# Estimates from a network trained on simulations (not simulated directly)

* amorphous GeTeS (atomic ratio Ge:Te:S = 36:40:24): ML-r²SCAN (remark: a learned potential made the glass) static dielectric constant 19.0
* amorphous Sc0.6Si0.4O1.7 on InAs: ML-r2SCAN with hybrid band edges (remark: a learned potential made the glass; this method failed a lab check) electron barrier 4.03 eV
* amorphous Al72Ge28 oxide: ML-r²SCAN (remark: a learned potential made the glass) static dielectric constant 8.9
* CaZn(CN<sub>2</sub>)<sub>2</sub> in Pbca: ML-r2SCAN+rVV10 shear modulus 24.4 GPa
* elemental bismuth (Bi) in Cmce, dilute S dopant: ML-r2SCAN+rVV10 heat of solution from its element 0.03 eV
* HfAl<sub>3</sub> contact on O-terminated diamond(001): ML-r2SCAN with HSE06 band edges (remark: this method failed a lab check) electron barrier 2.89 eV
* Zr<sub>18</sub>Co<sub>12</sub>Pd<sub>5</sub> in Pm, neutral vacant Zr site, zirconium-rich environment: ML-r²SCAN formation energy 1.99 eV
* amorphous TiBCH (atomic ratio Ti:B:C:H = 15:58:14:13, 2.025 g/cc): ML-r2SCAN+rVV10 (remark: a learned potential made the glass) Young's modulus 212 GPa